Crystal; Space group; Method; Result
CrLa2O6Zn; #2; ML-r²SCAN+U and HSE06; birefringence δ 0.11
CsHgAmSe3; Cmcm; ML-r²SCAN+rVV10; K/μ 1.7